Estimated by a model fitted to DFT

compound & space group & system & method & result \\
\hline
4H-SiC & - & Ti–Pt defect pair (Ti$_\text{Si}$–Pt$_\text{Si}$) & estimated DFT-HSE06 & binding energy (positive means attraction) for Pt$_\text{Si}^{+}$ + Ti$_\text{Si}^{0}$ -> (Pt$_\text{Si}$-Ti$_\text{Si}$)$^{+}$ 0.12 eV \\
monoclinic ZrO$_2$ & - & Mg–B defect pair (Mg$_\text{Zr}$–B$_\text{Zr}$) & ML-DFT-HSE06 & binding energy (positive means attraction) for neutral defects 1.28 eV \\
alpha-quartz SiO2 & P3221 & P on Si's site next to Sc on Si's site & ML-DFT-HSE06 & binding energy (positive means attraction) for Fermi energy at mid-gap 1.51 eV \\
Cu2O & Pn-3m & interstitial F next to interstitial Na & surrogate DFT-HSE06 & binding energy (positive means attraction) for F$_\text{i}^{-}$ + Na$_\text{i}^{+}$ -> (F$_\text{i}$-Na$_\text{i}$)$^{0}$ 0.81 eV \\
cubic Y$_2$O$_3$ & - & N–Cd defect pair (N$_\text{O}$–Cd$_\text{Y}$) & ML-predicted DFT-HSE06 & binding energy (positive means attraction) for neutral defects 1.65 eV \\
GaN & - & Li–Sr defect pair (Li$_\text{i}$–Sr$_\text{Ga}$) & estimated DFT-HSE06 & binding energy (positive means attraction) for Sr$_\text{Ga}^{0}$ + Li$_\text{i}^{+}$ -> (Sr$_\text{Ga}$-Li$_\text{i}$)$^{+}$ 0.36 eV \\
zinc-blende ZnSe & F-43m, cubic & boron replacing zinc neighboring a fluorine interstitial defect & ML-predicted DFT-HSE06 & binding energy (positive means attraction) for B$_\text{Zn}^{+}$ + F$_\text{i}^{-}$ -> (B$_\text{Zn}$-F$_\text{i}$)$^{0}$ 0.73 eV \\
Si & - & Ba–Al defect pair (Ba$_\text{Si}$–Al$_\text{Si}$) & estimated DFT-HSE06 & binding energy (positive means attraction) for Al$_\text{Si}^{-}$ + Ba$_\text{Si}^{+}$ -> (Al$_\text{Si}$-Ba$_\text{Si}$)$^{0}$ 1.25 eV \\
sinoite (Si$_2$N$_2$O) & - & vacancy–Cl defect pair (V$_\text{O}$–Cl$_\text{N}$) & ML-predicted DFT-HSE06 & binding energy (positive means attraction) for Cl$_\text{N}^{0}$ + V$_\text{O}^{0}$ -> (Cl$_\text{N}$-V$_\text{O}$)$^{0}$ 0.81 eV \\
Ge & - & Sb–B defect pair (Sb$_\text{Ge}$–B$_\text{Ge}$) & estimated DFT-HSE06 & binding energy (positive means attraction) for neutral defects 1.09 eV \\
rhombohedral AlLaO$_3$ & R$\bar{3}$c & defect pair of vanadium at an interstitial site and Cl substituting for O & surrogate DFT-HSE06 & binding energy (positive means attraction) for neutral defects 0.82 eV \\
zinc blende ZnS & - & Fe–Fe defect pair (Fe$_\text{i}$–Fe$_\text{Zn}$) & estimated DFT-HSE06 & binding energy (positive means attraction) for neutral defects 0.44 eV \\
orthorhombic HfO$_2$ & Pca2$_1$ & Na–Mg defect pair (Na$_\text{Hf}$–Mg$_\text{Hf}$) & estimated DFT-HSE06 & binding energy (positive means attraction) for Mg$_\text{Hf}^{0}$ + Na$_\text{Hf}^{-}$ -> (Mg$_\text{Hf}$-Na$_\text{Hf}$)$^{-}$ 1.43 eV \\
β-Si$_3$N$_4$ & - & Zr–C defect pair (Zr$_\text{Si}$–C$_\text{Si}$) & ML-DFT-HSE06 & binding energy (positive means attraction) for neutral defects 0.73 eV \\
wurtzite AlN & P63mc & Fe on Al's site next to Ge on Al's site & estimated DFT-HSE06 & binding energy (positive means attraction) for Fermi energy at mid-gap 0.02 eV \\
zinc blende SiGe & - & Se–Lu defect pair (Se$_\text{Ge}$–Lu$_\text{Si}$), an ordered alloy & estimated DFT-HSE06 & binding energy (positive means attraction) for Lu$_\text{Si}^{-}$ + Se$_\text{Ge}^{0}$ -> (Lu$_\text{Si}$-Se$_\text{Ge}$)$^{-}$ 1.03 eV \\
monoclinic ZrHfO$_4$ & Pc & Ge–Ga defect pair (Ge$_\text{Hf}$–Ga$_\text{Hf}$), an ordered alloy & estimated DFT-HSE06 & binding energy (positive means attraction) for neutral defects 0.41 eV \\
h-BN & - & In–Hf defect pair (In$_\text{B}$–Hf$_\text{B}$) & estimated DFT-HSE06 & binding energy (positive means attraction) for neutral defects 0.76 eV \\
ZnO & - & Y–I defect pair (Y$_\text{Zn}$–I$_\text{O}$) & surrogate DFT-HSE06 & binding energy (positive means attraction) for I$_\text{O}^{+}$ + Y$_\text{Zn}^{+}$ -> (I$_\text{O}$-Y$_\text{Zn}$)$^{2+}$ -0.52 eV \\
GaAs & - & defect pair of vanadium at an interstitial site and Re substituting for Ga & surrogate DFT-HSE06 & binding energy (positive means attraction) for neutral defects 0.93 eV \\
θ-Al$_2$O$_3$ & C2/m & P–Be defect pair (P$_\text{Al}$–Be$_\text{Al}$) & ML-estimated DFT-HSE06 & binding energy (positive means attraction) for neutral defects 3.7 eV \\
zircon-type ZrSiO$_4$ & - & Hf–Ga defect pair (Hf$_\text{Si}$–Ga$_\text{Zr}$) & ML-DFT-HSE06 & binding energy (positive means attraction) for Ga$_\text{Zr}^{3-}$ + Hf$_\text{Si}^{0}$ -> (Ga$_\text{Zr}$-Hf$_\text{Si}$)$^{3-}$ 0.62 eV \\
bixbyite In2O3 & Ia-3 & Li on In's site next to interstitial F & ML-predicted DFT-HSE06 & binding energy (positive means attraction) for Li$_\text{In}^{-}$ + F$_\text{i}^{-}$ -> (Li$_\text{In}$-F$_\text{i}$)$^{2-}$ 0.4 eV \\
InGaZnO4 & P2/m & Li on Zn's site next to Zr on Zn's site, an ordered alloy & ML-estimated DFT-HSE06 & binding energy (positive means attraction) for Fermi energy at the valence band edge 0.11 eV \\